Estimates for ideal, clean interfaces

Q: What does ML-r2SCAN+rVV10 give for δ-Ni₂Si(100) on top of cubic SrHg(110)?
A: The work of separation is 2.32 J/m².

Task: estimate the ML-r2SCAN+rVV10 result for C2/m Ni3Sn4(100) on Fm-3m MgO(100) (remark: this method failed a lab check: work of separation).
Answer: work of separation 1.06 J/m²

Q: What does ML-r2SCAN+rVV10 give for cubic AlP(111)A on top of trigonal ThCu₂P₂(0001)?
A: The work of separation is 1.37 J/m².

Task: estimate the ML-r2SCAN+rVV10 result for cubic NbC(100) on top of tetragonal RbN₃(001) (remark: this method failed a lab check: work of separation).
Answer: work of separation 0.61 J/m²

Task: estimate the ML-r2SCAN+rVV10 result for Co(0001) on C(0001) (graphite structure) (remark: this method failed its lab check).
Answer: work of separation 0.3 J/m²

Q: What does ML-r2SCAN+rVV10 give for cubic LuMg(110) on top of cubic SnTe(100) (remark: this method failed a lab check: work of separation)?
A: The work of separation is 1.76 J/m².

Q: What does ML-r2SCAN+rVV10 give for hexagonal Ru(10-10) on top of cubic HoTl(110)?
A: The work of separation is 3.72 J/m².

Q: What does ML-r2SCAN+rVV10 give for fcc Rh(110) on top of CsCl-type PrHg(110)?
A: The work of separation is 4.11 J/m².